Estimates for ideal, clean interfaces

| formula | theory | remark | work of separation W_sep [J/m2] |
|---|---|---|---|
| NbTe2 (20-1) [C2/m] grown on AuZn (111) [Pm-3m] | ML-predicted r2SCAN+rVV10 | - | 0.92 |
| Fm-3m ThP(100) on Cmcm CrB(010) | ML-predicted r2SCAN+rVV10 | - | 3.59 |
| interface between Al (001) and NbB (010) | ML-predicted r2SCAN+rVV10 | this method has passed no lab check, and failed one on pairs that react | 3.47 |
| Pm-3m TbZn(110) on Pmc21 ScAlN2(100) [wurtzite (11-20)] | ML-predicted r2SCAN+rVV10 | this method failed a lab check: work of separation | 1.87 |
| Pmmn Cu3Ge(100) on Pnma Co2Si(001) | ML-predicted r2SCAN+rVV10 | - | 2.97 |
| Pnma SrY2O4(001) on Fd-3m C(110) | ML-predicted r2SCAN+rVV10 | - | 1.58 |
| AlTi4N3 (0001) [P63/mmc] grown on PrB6 (111) [Pm-3m] | ML-predicted r2SCAN+rVV10 | - | 4.05 |
| ZrTe (10-10) [P-6m2] grown on KBiS2 (10-14) [R-3m] | ML-predicted r2SCAN+rVV10 | this method failed a lab check: work of separation | 0.32 |
| CoAl (110) [Pm-3m] grown on Ru (0001) [P63/mmc] | ML-predicted r2SCAN+rVV10 | - | 4.61 |
| NbP (101) [I41md] grown on SrY2O4 (001) [Pnma] | ML-predicted r2SCAN+rVV10 | this method failed a lab check: work of separation | 1.4 |
| Os (10-10) [P63/mmc] grown on TaB (111) [Cmcm] | ML-predicted r2SCAN+rVV10 | - | 5.88 |
| WC (10-10) [P-6m2] grown on Ta2N (0001) [P-31m] | ML-predicted r2SCAN+rVV10 | - | 6.35 |
| Ta (110) [Im-3m] grown on SrSi6N8 (010) [Imm2] | ML-predicted r2SCAN+rVV10 | this method failed a lab check: work of separation | 3.5 |
| P63/mcm Ti5Si3(10-10) on Cmcm TiSi2(021) | ML-predicted r2SCAN+rVV10 | - | 3.53 |
| InGaAs2 (100) [P-4m2] [zincblende (110)] grown on CaSnO3 (001) [Pnma] | ML-predicted r2SCAN+rVV10 | - | 1.25 |
| YRh2 (100) [Fd-3m] grown on Os (10-11) [P63/mmc] | ML-predicted r2SCAN+rVV10 | - | 4.57 |
| Al3Sc(111) on B-ended YB2(0001) (aluminium diboride structure) | ML-predicted r2SCAN+rVV10 | this method has passed no lab check, and failed one on pairs that react | 4.34 |
| Li (111) [Im-3m] grown on Ca3SiO (110) [Pnma] | ML-predicted r2SCAN+rVV10 | this method failed a lab check: work of separation | 1.15 |
| WB (001) [I41/amd] grown on LaN (100) [Fm-3m] | ML-predicted r2SCAN+rVV10 | this method failed a lab check: work of separation | 1.56 |
| Im-3m Fe(100) on Im-3m Cr(110) | ML-predicted r2SCAN+rVV10 | - | 4.43 |
| Pt2Si3 (10-10) [P63/mmc] grown on Rh (111) [Fm-3m] | ML-predicted r2SCAN+rVV10 | - | 3.72 |
| TaN (10-10) [P-6m2] grown on Rb2TeCl6 (110) [Fm-3m] | ML-predicted r2SCAN+rVV10 | this method failed a lab check: work of separation | 0.22 |
| R-3m BaGeF6(01-12) on P4/nmm LaCuOSe(100) | ML-predicted r2SCAN+rVV10 | - | 0.54 |
| Ru5Si3 (100) [Pbam] grown on Pt (110) [Fm-3m] | ML-predicted r2SCAN+rVV10 | - | 4.78 |
| interface between Ir (111) and ε-TaN-type TaN (10−11) | ML-predicted r2SCAN+rVV10 | this method has passed no lab check, and failed one on pairs that react | 3.82 |
| Pm-3m BaNbO3(110) on P63/mmc InSe(0001) | ML-predicted r2SCAN+rVV10 | this method failed a lab check: work of separation | 0.44 |
| YAg (111) [Pm-3m] grown on Mo (100) [Im-3m] | ML-predicted r2SCAN+rVV10 | - | 3.08 |
| interface between Ta (110) and MgGa2O4 (001) | ML-predicted r2SCAN+rVV10 | this method failed a lab check: a work of adhesion's change between two substrates | 1.78 |
| Ag2F (10-10) [P-3m1] grown on SnO2 (101) [P42/mnm] | ML-predicted r2SCAN+rVV10 | this method failed a lab check: work of separation | 1.64 |
| Ti3B4 (001) [Immm] grown on Ni3S2 (01-12) [R32] | ML-predicted r2SCAN+rVV10 | - | 4.25 |
| Fm-3m Cu(100) on R-3m RbLaO2(10-14) | ML-predicted r2SCAN+rVV10 | this method failed a lab check: work of separation | 0.8 |
| MoP (10-10) [P-6m2] grown on IrF3 (10-11) [R-3c] | ML-predicted r2SCAN+rVV10 | this method failed a lab check: work of separation | 1.96 |